Estimates, from a fitted model

# ML-estimated total thermal conductivity [W/(m K)]; ML-estimated rigidity modulus [GPa]; ML-estimated ΔH_f [eV/atom]
SnCd2: 37.8 16.3 -0.01
Sm2Te2O: 1.49 27.3 -2.40
Ca3CrN4: 4.97 44.0 -1.09
CuSbSeO: 1.16 32.2 -0.71
Ge0.3Si0.7Se2 (P-3m1, #164): 1.90 12.7 -0.50
Bi1.92Ru2N0.05O6.83: 2.86 72 -1.21
Sm2Ge2O7: 2.56 57 -2.91
MnGe7: 10.0 53 0.01